Formula	Functional	Remark	Result
In0.625Ga0.375As0.625Sb0.375/InxAl1−xP (x = 0.625) heterostructure (substrate: Ge(110))	ML-HSE06 + SOC	this method failed a lab check	valence band offset ΔE_v (positive if lower in In0.625Al0.375P) 1.39 eV
Al0.1875Ga0.8125As0.0625P0.9375/Al0.375Ga0.625As0.75P0.25 heterostructure (substrate: GaAs(001))	ML-HSE06 + SOC	this method failed a lab check	valence band offset ΔE_v (positive if lower in Al0.375Ga0.625As0.75P0.25) -0.08 eV
InAs/HgxMg1−xSe (x = 0.1875) heterostructure (substrate: InP(001))	ML-HSE06 + SOC	this method failed a lab check	valence band offset ΔE_v (positive if lower in Hg0.1875Mg0.8125Se) 1.38 eV
Si0.0625Ge0.9375/Si0.46875Ge0.53125 on Ge(110)	ML-HSE06 + SOC	this method failed a lab check	valence band offset ΔE_v (positive if lower in Si0.46875Ge0.53125) 0.26 eV